{"compound": "KTlGeS3", "space_group": "No. 12", "method": "ML-r²SCAN", "r2SCAN gap without SOC [eV]": 2.03}